ML estimates for materials that may not exist:

ML-r2SCAN+rVV10 predicts that tetragonal C$_4$H$_6$FN$_3$Zn (#122) (300 K) has a lattice component of thermal conductivity (κ$_l$) of 1.76 W m⁻¹ K⁻¹.
ML-r²SCAN gives cubic MgCuAgAu (#216) a spin polarization ratio at the Fermi energy (absolute value) of 3.7 %.
ML-r2SCAN with spin–orbit coupling predicts that trigonal Rb$_4$DyHo$_3$Ge$_2$Te$_{12}$ (#147) (remark: 4f levels left out) has an electronic band gap at the r2SCAN+SOC level of 0.67 eV.
ML-r²SCAN gives orthorhombic Ca$_2$Ni$_5$Ga$_4$ (#69) a mass per unit volume of 6.16 g/cm^3.